According to ML-r²SCAN with HSE06 band edges, a tungsten dopant on an oxygen site in BaGa(BO₃)F₂ (space group P6₃/m, no. 176) (remark: further charges may be stable) has a (0/-) thermodynamic transition level above the valence band edge of 5.25 eV.

According to ML-HSE06 hybrid DFT, Sn vacancy in Al2SnO5 (space group Cmcm) (remark: further charges may be stable) has a (0/-) thermodynamic transition level above the valence band edge of 2.08 eV.

According to ML-HSE06 hybrid DFT, a lithium dopant on a strontium site in tristrontium tellurate (space group P2₁/c, no. 14) (remark: further charges may be stable) has a (0/-) thermodynamic transition level above the valence band edge of 0.82 eV.

At the ML-HSE06 hybrid DFT level, a potassium dopant on a barium site in BaAs₂O₆ (space group C2/c, no. 15) (remark: further charges may be stable) shows a (0/-) thermodynamic transition level above the valence band edge of 0.69 eV.

At the ML-HSE06 hybrid DFT level, Mo on Mg's site in K2MgSn (space group P63/mmc) (remark: further charges may be stable) shows a (0/-) thermodynamic transition level above the valence band edge of 0.56 eV.

According to ML-HSE06 hybrid DFT, interstitial hydrogen in C₂₁H₃₆O₈ (space group P1, no. 1) (remark: further charges may be stable) has a (0/-) thermodynamic transition level above the valence band edge of 3.93 eV.

According to ML-DD-RSH-CAM, an indium dopant on a bismuth site in Sn₃BiPbAuS₆ (space group R3m, no. 160) (remark: further charges may be stable) has a (0/-) thermodynamic transition level above the valence band edge of 0.51 eV.

At the ML-HSE06 hybrid DFT level, a niobium dopant on a silicon site in Ga₄SiO₈ (space group C2/m, no. 12) (remark: further charges may be stable) shows a (0/-) thermodynamic transition level above the valence band edge of 4.51 eV.

At the ML-HSE06 hybrid DFT level, a phosphorus monovacancy in TiP₂TeSe₅ (space group Cc, no. 9) (remark: further charges may be stable) shows a (0/-) thermodynamic transition level above the valence band edge of 0.93 eV.

According to ML-r²SCAN with HSE06 band edges, an antimony dopant on a germanium site in Hf₂GeSiO₈ (space group I4̄m2, no. 119) (remark: further charges may be stable) has a (0/-) thermodynamic transition level above the valence band edge of 4.28 eV.

At the ML-r²SCAN with HSE06 band edges level, a nitrogen dopant on an oxygen site in BaMoO₃(SeO₃) (space group P2₁/c, no. 14) (remark: further charges may be stable) shows a (0/-) thermodynamic transition level above the valence band edge of 1.99 eV.

According to ML-HSE06 hybrid DFT, Mg on Ga's site in Ga2GeO5 (space group Cmcm) (remark: further charges may be stable) has a (0/-) thermodynamic transition level above the valence band edge of 0.82 eV.